Estimated by a model fitted to DFT

{"compound": "Pt", "space_group": "Fm-3m", "system": "Pd migration by the vacancy mechanism, fcc, on Pt's site, paired with a vacancy of Pt", "method": "ML-r2SCAN", "migration barrier [eV]": 1.5}
{"compound": "ZrO2", "space_group": "P42/nmc", "system": "He migration by the interstitial mechanism, tetragonal, charge 0", "method": "estimated r2SCAN", "migration barrier [eV]": 1.06}
{"compound": "indium phosphide (InP)", "system": "diffusion of interstitial Al, q=+1", "method": "ML-estimated HSE06", "migration barrier [eV]": 1.13}
{"compound": "fluorite-type cobalt disilicide", "space_group": "Fm-3m, #225", "system": "V_Co-mediated P_Co diffusion", "method": "ML-estimated r2SCAN", "migration barrier [eV]": 3.16}
{"compound": "corundum alumina", "space_group": "R-3c, #167", "system": "V_Al-mediated Fe_Al diffusion, q=-4", "method": "ML-predicted r2SCAN", "migration barrier [eV]": 2.37}
{"compound": "GaN", "space_group": "P63mc", "system": "W migration by the interstitial mechanism, wurtzite, charge +1", "method": "surrogate HSE06", "migration barrier [eV]": 1.33}
{"compound": "α-quartz germanium dioxide", "space_group": "P3_121, #152", "system": "diffusion of interstitial B, q=+3", "method": "ML-estimated r2SCAN", "migration barrier [eV]": 0.88}
{"compound": "monoclinic hafnium oxide", "space_group": "P2_1/c, #14", "system": "diffusion of interstitial Fe, q=+2", "method": "surrogate r2SCAN", "migration barrier [eV]": 3.33}
{"compound": "Ga2O3", "space_group": "C2/m", "system": "As migration by the vacancy mechanism, β-phase, on O's site, paired with a vacancy of O, charge +1", "method": "surrogate r2SCAN", "migration barrier [eV]": 2.6}
{"compound": "fluorite-type calcium fluoride", "space_group": "Fm-3m, #225", "system": "diffusion of interstitial Ta, q=+3", "method": "ML-HSE06", "migration barrier [eV]": 2.28}
{"compound": "gallium antimonide (GaSb)", "system": "diffusion of interstitial Ni, q=+2", "method": "ML-predicted HSE06", "migration barrier [eV]": 0.68}
{"compound": "gallium phosphide (GaP)", "system": "diffusion of interstitial N, q=+1", "method": "ML-predicted r2SCAN", "migration barrier [eV]": 1.48}
{"compound": "cuprite cuprous oxide", "space_group": "Pn-3m, #224", "system": "diffusion of interstitial Ti, q=+1", "method": "ML-estimated r2SCAN", "migration barrier [eV]": 0.85}
{"compound": "TaN", "space_group": "P-6m2", "system": "S migration by the vacancy mechanism, WC-type, on Ta's site, paired with a vacancy of Ta", "method": "surrogate r2SCAN", "migration barrier [eV]": 3.86}
{"compound": "ordered zinc-blende SiGe", "space_group": "F-43m, #216", "system": "diffusion of interstitial Ni, q=+1", "method": "ML-HSE06", "migration barrier [eV]": 0.36}
{"compound": "Y3Al5O12", "space_group": "Ia-3d", "system": "Ga migration by the interstitial mechanism, garnet, charge +3", "method": "surrogate HSE06", "migration barrier [eV]": 0.89}
{"compound": "zinc telluride (ZnTe)", "system": "diffusion of interstitial Cr, q=+3", "method": "ML-estimated r2SCAN", "migration barrier [eV]": 1.08}
{"compound": "cadmium telluride (CdTe)", "system": "diffusion of interstitial Mn, q=+1", "method": "estimated HSE06", "migration barrier [eV]": 0.64}
{"compound": "aluminum nitride (AlN)", "system": "diffusion of interstitial vanadium, q=+3", "method": "ML-predicted r2SCAN", "migration barrier [eV]": 2.1}
{"compound": "ZnSe", "space_group": "F-43m", "system": "Sc migration by the interstitial mechanism, zinc-blende, charge +1", "method": "ML-predicted r2SCAN", "migration barrier [eV]": 1.14}
{"compound": "gallium arsenide (GaAs)", "system": "V_As-mediated O_As diffusion, q=+2", "method": "ML-estimated r2SCAN", "migration barrier [eV]": 2.43}
{"compound": "magnesium oxide (MgO)", "system": "diffusion of interstitial Na, q=+1", "method": "ML-estimated r2SCAN", "migration barrier [eV]": 1.03}
{"compound": "α-quartz silica", "space_group": "P3_221, #154", "system": "diffusion of interstitial Nb, q=+1", "method": "ML-r2SCAN", "migration barrier [eV]": 1.17}
{"compound": "aluminum arsenide (AlAs)", "system": "diffusion of interstitial Ge, q=0", "method": "estimated r2SCAN", "migration barrier [eV]": 0.78}
{"compound": "MoS2", "space_group": "P63/mmc", "system": "H migration by the interstitial mechanism, bulk 2H, charge +1", "method": "ML-predicted r2SCAN", "migration barrier [eV]": 0.55}
{"compound": "TiO2", "space_group": "I41/amd", "system": "As migration by the interstitial mechanism, anatase, charge +3", "method": "ML-estimated r2SCAN", "migration barrier [eV]": 1.45}
{"compound": "4H-silicon carbide", "space_group": "P6_3mc, #186", "system": "V_C-mediated Cr_C diffusion, q=+2", "method": "surrogate r2SCAN", "migration barrier [eV]": 5.31}
{"compound": "rhombohedral yttrium oxyfluoride", "space_group": "R-3m, #166", "system": "diffusion of interstitial Si, q=+4", "method": "ML-predicted r2SCAN", "migration barrier [eV]": 2.18}
{"compound": "tetragonal strontium titanate", "space_group": "I4/mcm, #140", "system": "diffusion of interstitial As, q=+3", "method": "surrogate r2SCAN", "migration barrier [eV]": 1.1}
{"compound": "In2O3", "space_group": "Ia-3", "system": "Ti migration by the interstitial mechanism, bixbyite, charge +3", "method": "ML-predicted HSE06", "migration barrier [eV]": 1.46}
{"compound": "bulk 2H-tungsten diselenide", "space_group": "P6_3/mmc, #194", "system": "diffusion of interstitial In, q=+3", "method": "ML-predicted r2SCAN", "migration barrier [eV]": 1.45}
{"compound": "zircon-type hafnium silicate", "space_group": "I4_1/amd, #141", "system": "diffusion of interstitial Ru, q=+3", "method": "surrogate r2SCAN", "migration barrier [eV]": 1.47}